Machine-learning estimates, not calculations

When the Niᵢ–Sn_Hf center in o-hafnium dioxide (Pca2₁, #29) is calculated with ML-estimated DFT-HSE06 (remark: shallow levels aren't counted), the transition level ε(0/+1) measured from the VBM is 3.13 eV. We ran surrogate DFT-r2SCAN on vacancy-mediated Cr diffusion on the C sublattice in carborundum (F4̄3m, #216) (3C, q=+2) and found that its migration barrier is 5.79 eV. We ran surrogate DFT-r2SCAN on migration of the Ta interstitial in zirconium oxide (P4₂/nmc, #137) (tetragonal, q=+5) and found that its migration barrier is 2.86 eV. When Nb on Ga's site next to Zn on Ga's site in wurtzite GaN (P63mc) is calculated with ML-predicted DFT-HSE06, the pairing energy (> 0 is attractive) for neutral defects is 3.01 eV. When the Na_Si–Cd_Si center in low quartz (silicon(IV) oxide) is calculated with estimated DFT-HSE06, the pairing energy (> 0 is attractive) for Cd_Si⁻² + Na_Si⁻² -> (Cd_Si-Na_Si)⁻⁴ is -1.39 eV. When vacancy-mediated Mg diffusion on the Si sublattice in elemental silicon (Fd3̄m, #227) (diamond-cubic, q=+2) is calculated with ML-estimated DFT-HSE06, the migration barrier is 1.63 eV.